{"compound": "amorphous Si78N18C4 at 2.309 g/cm³", "method": "ML-r2SCAN+rVV10", "remark": "a learned potential made the glass", "per-atom formation energy [eV atom⁻¹]": -0.04}
{"compound": "amorphous Al41Ta32Y27 oxide", "method": "ML-r2SCAN+rVV10", "remark": "a learned potential made the glass", "per-atom formation energy [eV atom⁻¹]": -3.34}
{"compound": "amorphous iron-cobalt-aluminum-boron (55 at.% Fe, 12 at.% Co, 4 at.% Al and 29 at.% B)", "method": "ML-r2SCAN meta-GGA", "remark": "a learned potential made the glass", "per-atom formation energy [eV atom⁻¹]": -0.04}
{"compound": "glassy (B0.65Y0.26Ga0.09)2O3", "method": "ML-r2SCAN+rVV10", "remark": "a learned potential made the glass", "per-atom formation energy [eV atom⁻¹]": -2.88}
{"compound": "glassy Zr16.8Lu15.8La4O63.4", "method": "ML-r2SCAN+rVV10", "remark": "a learned potential made the glass", "per-atom formation energy [eV atom⁻¹]": -3.74}
{"compound": "glassy Si35.1Zn3.7B2.5O20.5N38.1", "method": "ML-r2SCAN+rVV10", "remark": "a learned potential made the glass", "per-atom formation energy [eV atom⁻¹]": -1.57}
{"compound": "glassy Si0.672B0.269C0.06:H (33 at.% H, 2.195 g/cm3)", "method": "ML-r2SCAN+rVV10", "remark": "a learned potential made the glass", "per-atom formation energy [eV atom⁻¹]": 0.19}
{"compound": "glassy cobalt-boron-carbon (58 at.% Co, 35 at.% B and 7 at.% C)", "method": "ML-r2SCAN meta-GGA", "remark": "a learned potential made the glass", "per-atom formation energy [eV atom⁻¹]": 0.04}
{"compound": "amorphous Ni54Al28Ta18", "method": "ML-r2SCAN meta-GGA", "remark": "a learned potential made the glass", "per-atom formation energy [eV atom⁻¹]": -0.33}
{"compound": "glassy In18.6Sn9.5Si8.4O63.6", "method": "ML-r2SCAN+rVV10", "remark": "a learned potential made the glass", "per-atom formation energy [eV atom⁻¹]": -2.06}
{"compound": "glassy germanium-tellurium-sulfur (61 at.% Ge, 15 at.% Te and 24 at.% S)", "method": "ML-r2SCAN+rVV10", "remark": "a learned potential made the glass", "per-atom formation energy [eV atom⁻¹]": 0.00}
{"compound": "glassy La25.5Si6.6Bi6.6O61.3", "method": "ML-r2SCAN+rVV10", "remark": "a learned potential made the glass", "per-atom formation energy [eV atom⁻¹]": -3.22}
{"compound": "glassy Zn36.4Ge6.4Sn2.7O54.5", "method": "ML-r2SCAN+rVV10", "remark": "a learned potential made the glass", "per-atom formation energy [eV atom⁻¹]": -1.62}
{"compound": "amorphous tantalum-molybdenum (77 at.% Ta and 23 at.% Mo, 1.807 g/cm3)", "method": "ML-r2SCAN+rVV10", "remark": "a learned potential made the glass", "per-atom formation energy [eV atom⁻¹]": 0.24}
{"compound": "amorphous Si83Al17 oxynitride with 60% N", "method": "ML-r2SCAN+rVV10", "remark": "a learned potential made the glass", "per-atom formation energy [eV atom⁻¹]": -1.78}
{"compound": "glassy stannic oxide", "method": "ML-r2SCAN+rVV10", "remark": "a learned potential made the glass", "per-atom formation energy [eV atom⁻¹]": -1.72}